Machine-learned estimates follow: all values approximate what the named method would give, and none is a calculation or measurement. Some random noise has been added.

ML-predicted r2SCAN meta-GGA puts the segregation energy per dopant atom for one As atom in place of a host Si atom in the interfacial region of amorphous ErLaO3/silicon(100) (remark: an idealized interface; a learned potential made the glass) at -0.9 eV.
The interfacial work of separation (both surfaces relaxed, impurity retained by the one that binds it more strongly) for Si-terminated titanium silicon carbide (0001) covered first with 1.2e15 H atoms per square centimetre and then with tungsten(110) (remark: this method has passed no lab check, and failed one on pairs that react), according to ML-predicted r2SCAN+rVV10, is 2.10 J m⁻².
The entry for silver(001)/ruthenium diboride (110) with 13.7 atoms/nm² of Cl between film and substrate (remark: this method has passed no lab check, and failed one on pairs that react) records the ML-predicted r2SCAN+rVV10 relaxed film-substrate work of separation as 2.0 J m⁻².
The table lists the ML-predicted r2SCAN+rVV10 relaxed separation work (lower of the values for leaving the impurity on the film or on the substrate) for an interface holding Al impurities at 3.6e14 cm⁻² between palladium(111) and tungsten trioxide (010) (remark: this method failed a lab check: a work of adhesion's change between two substrates) as 1.3 J m⁻².
The ML-predicted HSE06 hybrid DFT data give the Eb (> 0 is attractive) for neutral defects for a Ti atom occupying an In lattice site paired with a Ti interstitial in bixbyite In2O3 (Ia-3, no. 206) as about 0.01 eV.
The short answer is that the ML-predicted r2SCAN+rVV10 relaxed separation work for palladium(111) bonded to rutile-type titanium dioxide (101) with Cl at 1/2 monolayer coverage in between (remark: this method failed a lab check: a work of adhesion's change between two substrates) is 0.2 J m⁻².
ML-predicted HSE06 hybrid DFT predicts the binding energy E_b (> 0 is attractive) for neutral defects for N at an interstitial site neighboring Mg at the Ge position (N_i–Mg_Ge) in zinc-blende Si0.5Ge0.5 (long-range-ordered alloy) to be 2.2 eV.
Applied to substitutional Bi at the silicon(110) face beneath a layer of YRh5 (remark: an idealized interface), ML-predicted r2SCAN meta-GGA gives the interface segregation energy (referenced to the dopant inside the semiconductor, negative if the best interface site attracts it) as -0.9 eV.
For an overlayer of chromium(110) on tungsten monoboride (112) with 2.6 C atoms per square nanometre at the buried interface (remark: this method has passed no lab check, and failed one on pairs that react), the relaxed work of adhesion expected from ML-predicted r2SCAN+rVV10 is 3.64 J m⁻².
When bismuth(0001) on dititanium nitride (111) with B at a dose of 2.3e14 cm^-2 where the two meet (remark: not checked against measurements) is treated with ML-predicted r2SCAN meta-GGA, the work of separation is 0.8 J m⁻².
For a system consisting of tantalum(110)/corundum-type alumina(11-20) with an amount of O equivalent to 0.90 ML between film and substrate (remark: not checked against measurements), the ML-predicted r2SCAN meta-GGA relaxed work of separation (impurity left on the energetically preferred surface) is about 1.7 J m⁻².
ML-predicted r2SCAN meta-GGA | Be on a host lattice site located at the germanium(100)/VNi2 boundary (remark: an idealized interface) | interface segregation energy (lowest-energy interface site minus semiconductor bulk site) | -1.3 eV
Note that the ML-predicted r2SCAN+rVV10 relaxed separation energy per unit area for yttrium orthosilicate (-111) coated with nickel(111), with Mg impurities at 1.1e15 cm⁻² at the boundary (remark: this method failed a lab check: a work of adhesion's change between two substrates) is 1.35 J m⁻².
